At the ML-r2SCAN+rVV10 level, PtTe2 monolayer supported on TiS2 shows a unrelaxed work of separation of 0.31 J/m².